monoclinic Zr(SeO3)2 (zirconium selenite) [P2_1/c] by ML-r2SCAN → mass per unit volume 3.99 g/cm³
Li6Nb2GeO8 [P-3m1] by ML-r2SCAN+rVV10 → average sound velocity 4.80 km/s